Properties predicted by machine learning for known or invented materials

When Zr3Zn4Ga2 in C2/m is calculated with ML-DFT-r2SCAN, the plasmonic quality −ε1/ε2 at 633 nm is 0.02.

We ran ML-DFT-r2SCAN on Rb2ScPd4Si3 in P-4m2 and found that its interband ε2 (1 eV) is 20.9.

We ran ML-r2SCAN+rVV10 on NaLa6Bi4Te2As3 in C2/m and found that its absorption of a small sphere in water (400 to 700 nm) is 10.2 μm²/μm³.

We ran ML-DFT-r2SCAN on Ca3AlN3 in P21/c and found that its strongest infrared line is 523 cm-1.

When AuInS2 in Pccm is calculated with ML-r2SCAN+rVV10 shifted to the HSE06 gap, the birefringence at 589 nm is 0.252.

When a Mn-on-Al substitution (Mn(Al)) in Al7In6P13 in R3c is calculated with ML-r2SCAN with HSE06 band edges (remark: further charges may be stable), the transition level below conduction band (+1/0) is 2.07 eV.

We ran ML-DFT-r2SCAN on LaAu2In in Fm-3m and found that its interband ε2 (3 eV) is 6.50.

When BeMnPO4(OH) in I-42m is calculated with ML-DFT-r2SCAN, the Young's modulus is 134 GPa.

When BaLaPd2As2 in P-3m1 is calculated with ML-DFT-r2SCAN, the wavelength (dip in reflectance) is 473 nm.

When Gd9Y2Ag6Pd18Au2 in I-4 is calculated with ML-DFT-r2SCAN, the size of the spin polarisation at Fermi level is 2.7 %.

When Li3Mg4P4W in P-3 is calculated with ML-r2SCAN+rVV10, the density is 3.37 g/cm³.

When Ba2Ag4Au3In in P-4m2 is calculated with ML-DFT-r2SCAN, the interband ε2 (2 eV) is 12.2.